Surrogate-model predictions

P42/mnm MgF2(100) on R-3m NiBr2(0001)
functional: ML-estimated r²SCAN+rVV10
work of separation: 0.21 J/m2